Every entry in this file is a machine-learned estimate of what the listed functional would return, not a calculated or measured result. Some random noise has been added.

According to ML-predicted HSE06, the interstitial binding energy (relative to the existing neutral cluster and a distant neutral interstitial, positive if bound) for one Cu atom in an interstitial position attached to a vacancy whose nearest neighbours include three N in silicon equals 2.2 eV.
The neutral-pair binding energy (positive when the pair is more stable than its separate neutral parts) that ML-predicted HSE06 assigns to Nb at an interstitial site directly beside the Ge monovacancy in SiGe (F-43m) is 2.7 eV.
For reference, the ML-predicted HSE06 pairwise binding energy for Fe occupying one Ge site and the Fe-on-Ge substitution in adjacent positions in the Ge lattice (remark: all defects neutral) is 1.25 eV.
If you need the work of separation (relaxed separated slabs minus the joined interface, per unit area, with the impurity on its preferred side) for the W(110)/Co-ended FeSi-type CoSi(111) interface after the addition of F at a coverage of 0.21 ML (remark: not checked against measurements), ML-predicted r2SCAN gives 2.43 J/m².
For the nearest-neighbour pair of the F_Si substitutional defect and the Ru_Si substitutional defect in silicon, the ML-predicted HSE06 pairing energy (isolated neutral defects minus neutral pair, positive if bound) is about 2.2 eV.
Property: relaxed separation energy per unit area; system: Au(111) on rock salt-type SrO(001) with 7.6e14 atoms/cm² of B where the two meet (remark: this method failed a lab check: a work of adhesion's change between two substrates); ML-predicted r2SCAN+rVV10 value: about 2.1 J/m².
If ML-predicted HSE06 is used for H at an interstitial site adjacent to the Hf_i defect in SnO2 (P42/mnm), the resulting defect-pair binding energy (all species neutral, positive for attraction) is -0.33 eV.
With exchange and correlation described by ML-predicted HSE06, the complex binding energy (sum of the two neutral formation energies minus that of the neutral pair) for an extra Au atom between lattice sites and Bi on the Zn sublattice on neighbouring sites in InGaZnO4 (P2/m) is about 1.22 eV.
Within ML-predicted HSE06, the complex binding energy (sum of the two neutral formation energies minus that of the neutral pair) for an added O atom on top of the layer immediately neighbouring the F-on-Se substitution in monolayer WSe2 comes to 2.06 eV.
System: the Ru interstitial as a nearest neighbour of a single Y atom replacing Si in SiGe (F-43m) (remark: all defects neutral); functional: ML-predicted HSE06; pairwise binding energy: about 2.38 eV.
